Estimates for ideal, clean interfaces

| compound | method | remark | W_sep [J/m2] |
|---|---|---|---|
| Fd-3m TiW(111) [bcc (111)] on R-3m TlBiS2(10-11) | surrogate r²SCAN+rVV10 | this method failed a lab check: work of separation | 2.14 |